Values estimated by a neural network for materials that may not exist (not first-principles results):

amorphous Si69Y24Zr7 oxynitride with 30% N was studied in ML-DFT (r2SCAN) (remark: a learned potential made the glass), where its predicted band gap including tail states equals 3.18 eV.

Within ML-r2SCAN with HSE06 band edges, Mg on the Dy site (Mg_Dy) in Li3Gd2Dy3Mn2W6O31 (space group P2/c, monoclinic) (remark: further charges may be stable; 4f levels left out) is found to have a (−1/0) defect level above the top of the valence band of 1.06 eV.

amorphous SiO2/HfO2 with a mixed-oxide dipole layer (75% Zr, 25% Ba) was studied in ML-DFT (r2SCAN) (remark: a learned potential made the glass; this method failed a lab check; the HfO2 is largely crystalline), where its Vth change equals -0.530 V.

ordered MgSiAs1.5P0.5 (space group C2, monoclinic) was studied in ML-DFT (r2SCAN), where its static dielectric constant equals 10.7.

the junction between Pb0.5Ca0.5ZrO3 and AgTaO3 on a (001) PrScO3 substrate was studied in an ML model of a dielectric-dependent hybrid with spin–orbit coupling (remark: this method failed a lab check), where its CBM of the second layer relative to the first layer equals -1.60 eV.

Within ML-r2SCAN+rVV10, ordered AlSe0.5S0.5 (space group P-3m1, trigonal) is found to have an electron effective mass m* of 0.64 m_e.

Within ML-DFT (r2SCAN), Sc2ZrWO8 (space group I-4) is found to have a high-frequency dielectric constant ε_∞ (r2SCAN) of 5.12.

Within ML-r2SCAN+rVV10, Re(0001) bonded to C49-type ZrSi2(001) (remark: this method failed a lab check) is found to have a reversible work per unit area to separate the interface into two free surfaces of 4.07 J m-2.

Within ML-hybrid DFT (HSE06), the (010) surface of RbGdZnS3 (space group Cmcm) (from the bulk band edges) is found to have a VBM depth below vacuum of 4.04 eV.

TiPd3In (space group C2/c) was studied in ML-DFT (r2SCAN), where its enthalpy of formation equals -0.60 eV/atom.

the cerium thorium beryllium germanide CeThBe4Ge4 (space group P4/mmm, tetragonal) was studied in ML-DFT (r2SCAN), where its r2SCAN plasma frequency equals 3.08 eV.

Within ML-DFT (r2SCAN), intermetallic Hf2Co2In (space group P4/mbm, tetragonal) is found to have a plasma frequency ω_p of 2.76 eV.

NaCaWReO8 (space group I-4, tetragonal) was studied in ML-hybrid DFT (HSE06), where its predicted electronic band gap equals 4.68 eV.

TmIn3(110) [Pm-3m] deposited on Al(111) [Fm-3m] was studied in ML-r2SCAN+rVV10 (remark: this method failed a lab check), where its work per unit area to separate the interface into two free surfaces equals 1.67 J m-2.

Within ML-DFT (r2SCAN), MgGa2 on AlGaN2(0001) is found to have an areal energy density of the interface of 0.90 J m-2.

the niobium selenide Nb3Se4 (space group P6_3/m, hexagonal) was studied in ML-DFT (r2SCAN), where its bulk modulus K equals 76 GPa.

Within ML-DFT (r2SCAN), a (101)-oriented surface of strontium cadmium arsenide SrCdAs2 (space group Pnma, orthorhombic) is found to have an adsorption energy of OOH calculated with the r²SCAN functional of 2.41 eV.

Sc(0001) bonded to wolframite-type MgWO4(−111) was studied in ML-r2SCAN+rVV10 (remark: this method failed a lab check), where its reversible work per unit area to separate the interface into two free surfaces equals 3.39 J m-2.

Within ML-DFT (r2SCAN), a dilute Sr solute in Ru (space group P63/mmc) is found to have a solution energy referenced to the solute's elemental chemical potential of 4.83 eV.

the iron lanthanum oxide Fe2LaO5 (space group C2/c, monoclinic) was studied in ML-r2SCAN+U and HSE06, where its electronic dielectric constant equals 6.98.

a NiB(110) [Cmcm]/V2O5(001) [P2_1/m] stack was studied in ML-r2SCAN+rVV10 with HSE06 band edges (remark: this method failed a lab check), where its electron injection barrier equals 0.31 eV.

Within ML-r2SCAN+rVV10, SrAuSnF7 (space group Ima2) is found to have a predicted electronic band gap of 1.16 eV.

A neutral missing Mg atom (v_Mg) in intermetallic TbMg3 (space group P3m1, trigonal) (μ_Mg at the Mg-rich limit) was studied in ML-DFT (r2SCAN), where its E_f equals 1.15 eV.

Within an ML model of a learned potential, Si0.57Mg0.43OxNy glass (N/(N+O) = 0.07) is found to have a ρ_mass of 2.60 g/cm³.